{"compound": "K3GaO3 (potassium gallium oxide)", "space_group": "C2/m, no. 12", "system": "Ga_K defect", "method": "ML-r2SCAN with HSE06 band edges", "remark": "further charges may be stable", "transition level ε(0/+1) measured from the VBM [eV]": 2.88}
{"compound": "TlPt2Se3 (thallium platinum selenide)", "space_group": "P-3m1, no. 164", "system": "H_i defect", "method": "ML-DD-RSH-CAM", "remark": "further charges may be stable", "transition level ε(0/+1) measured from the VBM [eV]": 0.61}